ML-r2SCAN+rVV10 predicts that Sn(100) in contact with MoO2(100) (remark: this method failed a lab check) has a separation work of 0.85 J/m^2. ML-r2SCAN+rVV10 gives CuAu(101) in contact with Ti2N(101) (remark: this method failed a lab check) a separation work of 2.89 J/m^2. ML-r2SCAN+rVV10 predicts that Sn(100) in contact with SrHfO3(001) (remark: this method failed a lab check) has a separation work of 0.83 J/m^2. ML-r2SCAN+rVV10 predicts that Sn(100) on WSi-ended W5Si3(110) (W5Si3 structure) (remark: this method failed a lab check) has a separation work of 2.61 J/m^2. ML-r2SCAN+rVV10 gives CuZn(110) in contact with SnO2(101) (remark: this method failed a lab check) a separation work of 1.71 J/m^2. ML-r2SCAN+rVV10 predicts that Fe(110) on BaO(110) (rock salt structure) (remark: this method failed a lab check) has a separation work of 1.53 J/m^2. ML-r2SCAN+rVV10 predicts that Os(0001) in contact with K-terminated KMgF3(001) (remark: this method failed a lab check) has a separation work of 0.33 J/m^2. ML-r2SCAN+rVV10 predicts that Cu(111) in contact with MoSi-terminated Mo3Si(001) (remark: this method failed a lab check) has a separation work of 3.44 J/m^2.